Crystal, Space group, System, Functional, Remark, Midgap formation energy [eV]
trigonal gallium aluminum antimonide (GaAl₅Sb₆), No. 157, "titanium-for-gallium substitution, optimal growth conditions for forming the defect", ML-r2SCAN+rVV10 with HSE06 band edges, further charges may be stable, 1.68